FeF2(101) [P42/mnm] on a Si3Ge(110) [P-4m2] [diamond structure (100)] substrate by ML-r2SCAN+rVV10 with HSE06 band edges => VBO (FeF2 − Si3Ge) -1.34 eV
Ba2TiO4(001) [P21/c] on a BaF2(110) [Fm-3m] substrate, lattice match 2 by ML-r2SCAN+rVV10 with HSE06 band edges => VBO (Ba2TiO4 − BaF2) 3.03 eV
R-3m CuCrO2(1-102) on P63/mmc MoSe2(0001) by ML-r2SCAN+rVV10 with HSE06 band edges => VBO (CuCrO2 − MoSe2) -0.33 eV
AlP(110) [F-43m] on a CaMg2N2(0001) [P-3m1] substrate by ML-r2SCAN+rVV10 with HSE06 band edges => VBO (AlP − CaMg2N2) -0.33 eV